Surrogate-model predictions

Within estimated HSE06, the (Si_In + K_i) complex in cubic In2O3 is found to have an Eb for (Si_In–K_i)²⁺ from Si_In¹⁺ + K_i¹⁺ (energy released on pairing) of 0.1 eV.